Machine-learning estimates (not first-principles results).

When amorphous Sn–Ga–Zn–O (18.5 at.% Sn, 12.4 at.% Ga, 6.8 at.% Zn and 62.3 at.% O) is calculated with ML-r2SCAN+rVV10 (remark: a learned potential made the glass), the tensile modulus is 124 GPa. We ran ML-r2SCAN+rVV10 on amorphous Nb72Zr28 oxide (remark: a learned potential made the glass) and found that its tensile modulus is 83 GPa. When amorphous Al–Si–Hf–O (22.6 at.% Al, 9.6 at.% Si, 4.8 at.% Hf and 62.9 at.% O) is calculated with ML-r2SCAN+rVV10 (remark: a learned potential made the glass), the tensile modulus is 125 GPa. We ran ML-r2SCAN+rVV10 on amorphous Ta–P–O (21.4 at.% Ta, 7.1 at.% P and 71.4 at.% O) (remark: a learned potential made the glass) and found that its tensile modulus is 79 GPa. When amorphous MoB (atomic ratio Mo:B = 61:39, 2.710 g/cm3) is calculated with ML-r2SCAN+rVV10 (remark: a learned potential made the glass), the tensile modulus is 345 GPa. When amorphous Sn–Ge–Y–Si–O (11.4 at.% Sn, 11 at.% Ge, 6.9 at.% Y, 5.2 at.% Si and 65.5 at.% O) is calculated with ML-r2SCAN+rVV10 (remark: a learned potential made the glass), the tensile modulus is 93 GPa. When amorphous HfN (atomic ratio Hf:N = 72:28, 2.463 g/cm3) is calculated with ML-r2SCAN+rVV10 (remark: a learned potential made the glass), the tensile modulus is 165 GPa. We ran ML-r2SCAN+rVV10 on amorphous Te–K–O (29 at.% Te, 8.7 at.% K and 62.3 at.% O) (remark: a learned potential made the glass) and found that its tensile modulus is 34.0 GPa. When amorphous NiCH (atomic ratio Ni:C:H = 12:80:8, 3.136 g/cm3) is calculated with ML-r2SCAN+rVV10 (remark: a learned potential made the glass), the tensile modulus is 592 GPa. We ran ML-r2SCAN+rVV10 on amorphous Co54Bi35Ba11 oxide (remark: a learned potential made the glass) and found that its tensile modulus is 51.1 GPa. We ran ML-r2SCAN+rVV10 on amorphous Si–La–O (19.8 at.% Si, 16.2 at.% La and 64 at.% O) (remark: a learned potential made the glass) and found that its tensile modulus is 75 GPa. We ran ML-r²SCAN on amorphous HfWB (atomic ratio Hf:W:B = 44:43:13) (remark: a learned potential made the glass; the modulus is about 15% above a fully relaxed glass's) and found that its tensile modulus is 148 GPa.